{"compound": "Mg4CuIn2", "space_group": "I4/mmm", "method": "ML-r2SCAN", "daylight through a 10 nm film [%]": 17.0}